Surrogate-model predictions

θ-aluminum oxide (C2/m), nitrogen interstitial migration, triply positive; ML-predicted hybrid DFT (HSE06); migration barrier 1.36 eV
hexagonal boron nitride (P6₃/mmc), vacancy-mediated chlorine diffusion on the nitrogen sublattice, triply positive; ML-DFT (r2SCAN); migration barrier 5.23 eV
orthorhombic yttrium fluoride (Pnma), iron interstitial migration, doubly positive; ML-estimated hybrid DFT (HSE06); migration barrier 1.52 eV
zircon-type ZrSiO₄ (I4₁/amd), arsenic interstitial migration, net charge +5; surrogate DFT (r2SCAN); migration barrier 1.62 eV
bixbyite indium(III) oxide (Ia-3), molybdenum interstitial migration, doubly positive; ML-estimated DFT (r2SCAN); migration barrier 1.53 eV
tetragonal zirconium dioxide (P4₂/nmc), indium interstitial migration, triply positive; ML-predicted DFT (r2SCAN); migration barrier 2.06 eV
3C-silicon carbide (F-43m), oxygen interstitial migration, doubly positive; surrogate DFT (r2SCAN); migration barrier 3.15 eV
β-gallium(III) oxide (C2/m), vacancy-mediated sodium diffusion on the gallium sublattice, net charge -5; ML-DFT (r2SCAN); migration barrier 2 eV